Calculated results with some random noise added

According to approximate HSE06, substitutional Ga on the Al sublattice next to interstitial Cu in α-Al2O3 has a binding energy (positive if they attract) (Ga_Al(0) + Cu_i(+1) → Ga_Al–Cu_i(+1)) of 0.02 eV.
At the approximate HSE06 level, one Cd atom in place of a host Ga atom next to one Be atom in place of a host Ga atom in wurtzite GaN shows a binding energy with pair and constituents neutral of 0.66 eV.
At the approximate HSE06 level, the Si vacancy paired with Mg at a site normally held by Si at nearest-neighbour distance in 4H-SiC in P63mc (remark: Mg_Si–v_Si(-2) can rearrange into a lower defect; Mg_Si–v_Si can rearrange into a lower defect; v_Si can rearrange into a lower defect) shows a fixed-charge binding energy (q = -2) of -0.2 eV.
At the approximate HSE06 level, a complex of Ge at a Si site and an extra, interstitial Ni atom in diamond cubic Si in Fd-3m (remark: Ge_Si–Ni_i(0) is lower with its parts further apart) shows a binding energy evaluated at the conduction band's bottom of 0.05 eV.